According to ML-r2SCAN, Ti6SnAs2 (P-62m) has a bulk modulus B of 131 GPa.

According to ML-r2SCAN, ZrScFe<sub>2</sub>Ge<sub>4</sub>Pd<sub>2</sub> (Pbcm) has a bulk modulus B of 130 GPa.

According to ML-r2SCAN, GaRh<sub>2</sub>Sc (I4/mmm) has a bulk modulus B of 180 GPa.

At the ML-r2SCAN level, PbTa<sub>3</sub>C<sub>2</sub>S<sub>2</sub> (P6<sub>3</sub>/mmc) shows a bulk modulus B of 119 GPa.

At the ML-r2SCAN+U level, V<sub>2</sub>SiO<sub>6</sub> (P4<sub>2</sub>/mnm) shows a bulk modulus B of 281 GPa.

At the ML-r2SCAN level, ZnMnAs<sub>2</sub> (Pbcm) shows a bulk modulus B of 68 GPa.

According to ML-r2SCAN+U, RaPbP<sub>2</sub>O<sub>8</sub> (C2/m) has a bulk modulus B of 60 GPa.

According to ML-r2SCAN+U, NbYBa<sub>2</sub>O<sub>6</sub> (C2/m) has a bulk modulus B of 146 GPa.